These calculated values have been blurred a little, so none is exact

| Compound | Case | Functional | Remark | Result |
|---|---|---|---|---|
| BN | Zn_B + V_B complex in the -4 charge state, zinc-blende | approximate HSE06 | The guest and the vacancy have formal charges of one sign, so they may repel, and be kept together only by the definition | migration barrier (in all three dimensions) 3.02 eV |
| GeO2 | 0 state of Pd in interstitial configuration, rutile | approximate r2SCAN | - | migration barrier (along [0 0 1]) 0.1 eV |